{"compound": "cubic HfV2O7", "space_group": "Pa-3, cubic", "system": "substitutional Co impurity at the Hf site", "method": "ML-r2SCAN with HSE06 band edges", "remark": "further charges may be stable", "(+1/0) thermodynamic transition level above the valence band edge [eV]": 0.88}
{"compound": "Sc2Mo2W3Re2", "space_group": "I4/mmm, tetragonal", "method": "ML-r²SCAN", "G [GPa]": 107}
{"compound": "Li7Nb8O24", "space_group": "P1, triclinic", "system": "(110) surface plane", "method": "an ML model of the study of adsorption in HSE06+D4 (starting from r2SCAN's structures)", "HSE06+D4 adsorption energy of fluorine [eV]": 0.84}
{"compound": "C2GaSnAs", "space_group": "P2_1/m, monoclinic", "method": "ML-r2SCAN+rVV10", "remark": "without LO-TO splitting", "top zone-centre optical mode [cm^-1]": 1215}
{"compound": "PtSn2 on c-BN(001)", "method": "ML-r²SCAN", "interfacial energy σ [J m-2]": 4.84}
{"compound": "amorphous Ca0.53La0.36Mg0.11O1.18", "method": "ML-r2SCAN with HSE06's shift", "remark": "a learned potential made the glass; this method failed a lab check", "estimated Tauc band gap [eV]": 4.62}
{"compound": "Sc3OS", "space_group": "Cmcm, orthorhombic", "method": "ML-r²SCAN", "electron-phonon resistivity at 300 K [μΩ·cm]": 69}
{"compound": "Cu2Au6Ir", "space_group": "Fmmm, orthorhombic", "system": "neutral Ir vacancy defect, in the iridium-rich limit", "method": "ML-r²SCAN", "defect formation enthalpy ΔHf [eV]": 0.15}
{"compound": "CsSrHfTaS6", "space_group": "P21", "method": "ML-r²SCAN", "formation enthalpy [eV atom⁻¹]": -1.72}
{"compound": "SrAl2Rh2", "space_group": "P63/mmc", "system": "(10-10) surface", "method": "ML-r²SCAN", "γ_surf [J m-2]": 1.20}
{"compound": "Na2LiSc4AgTe8", "space_group": "I-4m2, tetragonal", "method": "ML-r2SCAN+rVV10", "formation enthalpy [eV atom⁻¹]": -1.24}
{"compound": "TiN(001) on Bi2O3(−101) (bismite structure)", "method": "ML-r2SCAN+rVV10 with HSE06 band edges", "n-type Schottky barrier height [eV]": 0.72}
{"compound": "amorphous Ge17Se9Si7Te67", "method": "ML-r2SCAN with HSE06's shift", "remark": "a learned potential made the glass; this method failed a lab check", "estimated Tauc band gap [eV]": 0.71}
{"compound": "Ni2In3(01-11) [P-3m1] on silver indium telluride (001) [I-42d]", "method": "ML-r2SCAN+rVV10 with HSE06 band edges", "remark": "this method failed a lab check", "n-type Schottky barrier height [eV]": 0.42}
{"compound": "CsRb2BSe3", "space_group": "Pmmn, orthorhombic", "method": "ML-r2SCAN+rVV10", "estimated band gap [eV]": 2.43}
{"compound": "diamond(111) covered by WIr", "method": "ML-r2SCAN with HSE06 band edges", "remark": "this method failed a lab check", "n-type Schottky barrier height [eV]": 4.42}
{"compound": "film of lead(111) on beryllium aluminate (100)", "method": "ML-r2SCAN+rVV10 with HSE06 band edges", "n-type Schottky barrier height [eV]": 4.86}
{"compound": "NiCoIr2O6", "space_group": "P1, triclinic", "system": "neutral O vacancy defect, in the oxygen-rich limit", "method": "ML-r²SCAN", "defect formation enthalpy ΔHf [eV]": 3.19}
{"compound": "CsCo(SO4)2", "space_group": "P-1, triclinic", "method": "ML-r2SCAN+U", "remark": "without LO-TO splitting", "top zone-centre optical mode [cm^-1]": 1243}
{"compound": "Ba0.5Ca0.5HfO3/PbHf0.5Sn0.5O3 on LaScO3(001)", "method": "an ML model of a dielectric-dependent hybrid with spin–orbit coupling", "remark": "this method failed a lab check", "Ec(PbHf0.5Sn0.5O3) - Ec(Ba0.5Ca0.5HfO3) [eV]": -1.64}
{"compound": "Y4Sb3", "space_group": "R-3m", "method": "ML-GGA-PBEsol", "estimated band gap [eV]": 0.00}
{"compound": "film of lanthanum(111) on strontium hafnate (001)", "method": "ML-r2SCAN+rVV10", "remark": "this method failed a lab check", "work of interfacial separation per unit area [J m-2]": 1.54}
{"compound": "Ag8Sb5As3S16", "space_group": "I4/m, tetragonal", "method": "ML-HSE06", "estimated band gap [eV]": 1.56}
{"compound": "BaSr2LaEuSb4", "space_group": "Cmmm", "method": "ML-r2SCAN+rVV10", "Drude plasma energy ħΩ_p [eV]": 1.12}